Output of a DFT surrogate for real and hypothetical materials (not calculations).

crystal; symmetry; theory; result
Ge₄O₂₆Sr₃Ta₆; P6̄2m, no. 189; ML-r²SCAN; highest longitudinal piezoelectric charge constant d 8.5 pC/N
Cu₃Au (111) covered by BaMg₂Sb₂ (101̄1); -; ML-r2SCAN+rVV10; minimum interfacial distance 2.55 Å